Surrogate-model predictions for real and hypothetical materials.

Compound & Symmetry & Case & Theory & Remark & Result \\
\hline
BeO & #186 & point defect Cu_{i} & ML-HSE06 hybrid DFT & further charges may be stable & (1+/0) CTL above the VBM 6.68 eV \\
Sc5GeTe4 & #87 & tellurium interstitial migration, path: the easiest & ML-r²SCAN on a learned potential's paths & - & diffusion barrier 0.36 eV \\
ScBaGe & #129 & - & ML-r²SCAN+rVV10 & - & Drude plasma frequency 1.39 eV \\
Be(0001) on BaF2(110) (fluorite structure) & - & - & ML-r²SCAN+rVV10 & this method failed a lab check & ideal work of separation 0.44 J m-2 \\
AlMn2B2 & #65 & - & ML-r2SCAN meta-GGA & - & orientation-averaged linear expansion coefficient α(300 K) 11.3 10⁻⁶/K \\
fcc Pt & - & isolated Pd solute atom & ML-r2SCAN meta-GGA & - & ΔH_sol (elemental solute reference) -0.21 eV \\
V3Ti3C & #7 & - & ML-r²SCAN, quasi-harmonic to first order & - & r²SCAN orientation-averaged coefficient of linear thermal expansion at 300 K 7.0 10⁻⁶/K \\
cubic RbCl(110)/spinel ZnCr2O4(100) heterojunction & - & - & ML-r²SCAN+rVV10 with HSE06 band edges & - & band offset VBM(film) − VBM(substrate) -1.29 eV \\
NaTlW2O8 & P2/c & K on Tl's site, in the growth that favours it most & ML-r²SCAN with HSE06 band edges & further charges may be stable & energy of defect formation with the Fermi level at the gap centre 2.90 eV \\
cubic Mo3Ga(100) on a B1 NaH(100) substrate & - & - & ML-r²SCAN+rVV10 with HSE06 band edges & this method failed a lab check & Schottky barrier to the conduction band 1.43 eV \\
tetragonal MnIr(110) on a tetragonal ZnF2(101) substrate, coincidence cell 3 & - & - & ML-r²SCAN+rVV10 with HSE06 band edges & this method failed a lab check & Schottky barrier to the conduction band 1.98 eV \\
AlAs1−xSbx (x = 0.3125)/InxAl1−xAs (x = 0.5625) on a (110) GaP substrate & - & - & ML-HSE06 with spin–orbit coupling & this method failed a lab check & band offset VBM(first layer) − VBM(second layer) 0.09 eV \\
Ge-S-Sn-Si glass (34 at.% S, 11 at.% Sn and 9 at.% Si, balance Ge) & - & - & ML-r²SCAN with HSE06's shift & a learned potential made the glass; this method failed a lab check & predicted Tauc gap 0.66 eV \\
(112)-oriented AlMg3HO4 surface & #140 & from the bulk band edges & ML-HSE06 hybrid DFT & - & valence band maximum below the vacuum level 5.65 eV \\
Li3Co16AgB4P16 & I41/acd & neutral B vacancy, B-rich & ML-r2SCAN meta-GGA & - & formation energy 0.80 eV \\
amorphous Ga31Si20Se27Te22 & - & - & ML-r²SCAN+rVV10 & a learned potential made the glass & modulus of elasticity in tension 39.0 GPa \\
MoSb2O8 & #13 & - & ML-r2SCAN meta-GGA & - & isotope-pure κ_ph at T = 300 K, averaged over directions (BTE, r2SCAN) 13.6 W m-1 K-1 \\
CaB4S7 & Pmn21 & Li on Ca's site & ML-r²SCAN with HSE06 band edges & further charges may be stable & (0/1−) CTL above the VBM 0.54 eV \\
LaCoO3 & C2/c & - & ML-r2SCAN meta-GGA & - & bulk modulus B_0 163 GPa \\
(111)-oriented Ga2CuSi2N5 surface & #9 & from the bulk band edges & ML-HSE06 hybrid DFT & - & valence band maximum below the vacuum level 5.53 eV \\
(10-11)-oriented CrLaO4 surface & #194 & - & an ML model of the study of adsorption in HSE06 (starting from r²SCAN's structures) & - & NH3 adsorption energy (HSE06) -0.93 eV \\
interface between Al0.7Zr0.3O1.65 and 4H-SiC & - & - & ML-r²SCAN with hybrid band edges & a learned potential made the glass; this method failed a lab check & CBO (barrier for electrons) 0.99 eV \\
K2MnC2O6 & #166 & - & ML-r²SCAN+U & - & effective mass of holes 3.3 m0 \\
ZnH8C6O4 & #2 & hydrogen–carbon anti-site defect pair, charge: 0 & ML-r2SCAN meta-GGA & - & E_f (close antisite pair) 1.08 eV \\